Output of a DFT surrogate for known or invented materials (not calculations).

With ML-r²SCAN+rVV10, we obtain for monolayer HfS2 on Ag(111) an ideal work of separation (unrelaxed) of 0.7 J m⁻².